compound	space group	method	result
Sn2Ni9W	P4/mmm	ML-r²SCAN	DOS at EF with SOC 0.72 per eV per atom
Zr4VIn3CuAg6	P4/nmm	ML-r²SCAN	transverse elastic wave velocity vt 2.19 km/s
Fm-3m Pt(111) on P4mm BaTiO3(100)	-	ML-r²SCAN+rVV10	dipole potential step across the interface 0.98 eV
InAuZr	R3	ML-r²SCAN shifted to the HSE06 gap	linear absorption coefficient (direct transitions, 589 nm) 61.9 per μm
TaKN2	R-3m	ML-r²SCAN	mh* (∥ c) 3.6 m₀
SnZr2P	R3m	ML-r²SCAN+rVV10	volume-specific absorption cross-section σ_abs/V of a small sphere in H₂O (700–1350 nm) 5.74 μm²/μm³
Al2InKCl8	R-3	ML-r²SCAN+rVV10	estimated smallest valence-to-conduction band separation at the same k-point 4.81 eV
Pt6VY	P4/mmm	ML-r²SCAN	current spin polarization -3 %